{"compound": "crystalline Nb3TiN4 on top of SiO2", "method": "ML-r2SCAN", "remark": "a learned potential made the glass", "unrelaxed work of adhesion [J/m2]": 0.73}
{"compound": "Ba3Lu on top of HfSiO4", "method": "ML-r2SCAN", "remark": "a learned potential made the glass", "unrelaxed work of adhesion [J/m2]": 2.78}
{"compound": "RuTi on amorphous ZrO2 with 7 O/nm² between them", "method": "ML-r2SCAN", "remark": "a learned potential made the glass", "unrelaxed work of adhesion [J/m2]": 3.74}
{"compound": "crystalline ReSr on amorphous ZrO2", "method": "ML-r2SCAN", "remark": "a learned potential made the glass", "unrelaxed work of adhesion [J/m2]": 3.24}
{"compound": "largely disordered NbPt on top of HfO2", "method": "ML-r2SCAN", "remark": "a learned potential made the glass", "unrelaxed work of adhesion [J/m2]": 3.53}
{"compound": "Ag3Nb on amorphous Al2O3 with 7 O/nm² between them", "method": "ML-r2SCAN", "remark": "a learned potential made the glass", "unrelaxed work of adhesion [J/m2]": 2.50}
{"compound": "Rh3Al on top of HfO2", "method": "ML-r2SCAN", "remark": "a learned potential made the glass", "unrelaxed work of adhesion [J/m2]": 2.10}
{"compound": "Ag3V on top of HfO2", "method": "ML-r2SCAN", "remark": "a learned potential made the glass", "unrelaxed work of adhesion [J/m2]": 0.90}
{"compound": "Ir3Ni on top of ZrO2", "method": "ML-r2SCAN", "remark": "a learned potential made the glass", "unrelaxed work of adhesion [J/m2]": 1.95}
{"compound": "crystalline ZrAlN2 on amorphous ZrO2 with 7 O/nm² between them", "method": "ML-r2SCAN", "remark": "a learned potential made the glass", "unrelaxed work of adhesion [J/m2]": 5.17}
{"compound": "Pt3Cd on top of ZrO2", "method": "ML-r2SCAN", "remark": "a learned potential made the glass", "unrelaxed work of adhesion [J/m2]": 1.31}
{"compound": "Sr3La on top of Al2O3", "method": "ML-r2SCAN", "remark": "a learned potential made the glass", "unrelaxed work of adhesion [J/m2]": 2.80}
{"compound": "crystalline V3WN4 on top of Al2O3, with 4.5 interfacial O atoms per nm²", "method": "ML-r2SCAN", "remark": "a learned potential made the glass", "unrelaxed work of adhesion [J/m2]": 2.92}
{"compound": "Tl3In on top of ZrO2, with 4.5 interfacial O atoms per nm²", "method": "ML-r2SCAN", "remark": "a learned potential made the glass", "unrelaxed work of adhesion [J/m2]": 2.45}
{"compound": "W3Ir on top of ZrO2", "method": "ML-r2SCAN", "remark": "a learned potential made the glass", "unrelaxed work of adhesion [J/m2]": 3.24}
{"compound": "crystalline HfV on top of ZrO2, with 7 interfacial O atoms per nm²", "method": "ML-r2SCAN", "remark": "a learned potential made the glass", "unrelaxed work of adhesion [J/m2]": 3.44}
{"compound": "largely disordered LaNb on amorphous ZrO2", "method": "ML-r2SCAN", "remark": "a learned potential made the glass", "unrelaxed work of adhesion [J/m2]": 4.09}
{"compound": "crystalline MoWC2 on top of ZrO2", "method": "ML-r2SCAN", "remark": "a learned potential made the glass", "unrelaxed work of adhesion [J/m2]": 1.54}
{"compound": "IrSb on amorphous SiO2", "method": "ML-r2SCAN", "remark": "a learned potential made the glass", "unrelaxed work of adhesion [J/m2]": 0.04}
{"compound": "Al3La on amorphous Al2O3", "method": "ML-r2SCAN", "remark": "a learned potential made the glass", "unrelaxed work of adhesion [J/m2]": 1.75}
{"compound": "crystalline Ti3TaN4 on top of Al2O3, with 4.5 interfacial O atoms per nm²", "method": "ML-r2SCAN", "remark": "a learned potential made the glass", "unrelaxed work of adhesion [J/m2]": 3.95}
{"compound": "crystalline Zr3Ag on top of HfO2, with 7 interfacial O atoms per nm²", "method": "ML-r2SCAN", "remark": "a learned potential made the glass", "unrelaxed work of adhesion [J/m2]": 3.49}
{"compound": "MoSr on top of SiO2", "method": "ML-r2SCAN", "remark": "a learned potential made the glass", "unrelaxed work of adhesion [J/m2]": 2.55}
{"compound": "Ga3Ag on top of Al2O3", "method": "ML-r2SCAN", "remark": "a learned potential made the glass", "unrelaxed work of adhesion [J/m2]": 0.62}